{"formula": "MoGe", "sg": "Pnma, #62", "xc": "ML-r2SCAN", "density [g/cm³]": 9.0}
{"formula": "MoWO3", "sg": "R-3", "xc": "ML-r2SCAN+U and HSE06", "strongest infrared line [cm-1]": 506}